Throughout this document, values are a machine-learned model's estimates of what the named functional would produce, not calculations or measurements. Some random noise has been added.

The pair binding strength (energy by which the neutral pair lies below its separate neutral constituents) that ML-HSE06 assigns to the first-neighbour pair formed by Zn at an interstitial site and one N atom in place of a host Ge atom in SiGe is about 3.0 eV.
Note on Mn substituting for Mo as a nearest neighbour of C at a site normally held by S in monolayer MoS2: neutral-state binding energy with ML-HSE06 is 1.16 eV.
For the Au(111)/baddeleyite-type ZrO2(001) interface after the addition of 6.2e14 N atoms per square centimetre (remark: not checked against measurements), ML-r2SCAN gives the interfacial work of separation (both surfaces relaxed, impurity retained by the one that binds it more strongly) as 0.3 J/m2.
The predicted pair dissociation energy (energy needed to split the neutral pair into isolated neutral defects) for one Al atom in an interstitial position paired with the Ga-on-Ge substitution at nearest-neighbour distance in Ge (Fd-3m), using ML-HSE06, is 1.3 eV.
Note that the ML-HSE06 binding energy (energy released when two neutral defects form a neutral pair) for substitutional In and a single Na atom replacing Si on neighbouring sites in Si (Fd-3m) is 1.2 eV.
The predicted relaxed work of separation for the Ga(010)/AlF3(10-10) (rhombohedral trifluoride structure) boundary decorated with 5.8 C atoms per square nanometre (remark: not checked against measurements), using ML-r2SCAN, is about 0.1 J/m².
Question: For the Er/Si(111) interface with an interstitial Al atom (remark: an idealized interface), what is the segregation energy in ML-r2SCAN? Answer: -3.35 eV.
ML-HSE06 puts the pair binding energy (neutral charge states, negative if unbound) for the Pt-on-Si substitution directly beside one Sn atom in place of a host Si atom in 4H-SiC at 0.5 eV.
In the case of fluorite-type ThO2(111) coated with W(110), with a sheet density of 5.5e14 O atoms per cm² at the boundary (remark: not checked against measurements), the work of separation from ML-r2SCAN is 0.8 J/m².
Estimated interfacial segregation energy for an extra Cl atom between lattice sites at the plane of contact between ZrW2 and Si(111) (remark: an idealized interface) (ML-r2SCAN): -3.4 eV.
